formula; symmetry; system; method; remark; result
GaPd5Mg(100) surface; P4/mmm, No. 123; -; ML-r²SCAN; -; surface energy 1.49 J/m²
Sc0.51Ta0.4Hf0.09O1.945 glass; -; -; ML-r²SCAN; a learned potential made the glass; static dielectric constant 20.3
amorphous Mo84P9Si7; -; -; ML-r²SCAN; a learned potential made the glass; material density 9.18 g/cm3
Al5ZnTi4; P4/m, No. 83; -; ML-r²SCAN; -; intraband plasma frequency 3.23 eV
Be(0001)/LaScO3(100) interface; -; -; ML-r²SCAN+rVV10 with HSE06 band edges; -; Schottky barrier height for electrons 2.04 eV
α-In2Se3 monolayer (octahedral In down) in contact with ZrC(100); -; -; ML-r²SCAN+rVV10 with HSE06 band edges; this method failed a lab check; Schottky barrier height for electrons -0.51 eV
CaBa5O6; C2/m, No. 12; oxygen vacancy (V_{O}) diffusion, ion charge: -2, path: the easiest; ML-r²SCAN on a learned potential's paths; -; migration energy 0.79 eV
Ra2Ca2Sb2Se; I4/mmm; -; ML-HSE06; -; estimated band-gap energy 1.14 eV
WSn/amorphous ZrO2 interface; -; -; ML-r²SCAN; "a learned potential made the glass; this method failed a lab check"; Φ_m,eff 4.34 eV
interface of In0.625Al0.375As0.8125P0.1875 with Mg0.3125Hg0.6875S grown on GaSb(001); -; -; ML-HSE06 + spin-orbit coupling; this method failed a lab check; valence-band offset (In0.625Al0.375As0.8125P0.1875 minus Hg0.6875Mg0.3125S) 0.64 eV
Sn2Pt2Sr; P2_1/m, No. 11; -; ML-r²SCAN; -; modulus of rigidity (G) 23.2 GPa
In0.375Al0.625As0.25P0.75/Si0.59375Ge0.40625 on GaAs(001); -; -; ML-HSE06 + spin-orbit coupling; this method failed a lab check; conduction-band offset (Si0.59375Ge0.40625 minus In0.375Al0.625As0.25P0.75) -0.34 eV